Machine-learning estimates, not calculations

P4/mmm MnPt(110) on P-3m1 CaMg2Bi2(0001) by ML-estimated r2SCAN+rVV10 (remark: this method failed a lab check: work of separation) → interfacial work of separation 1.76 J/m²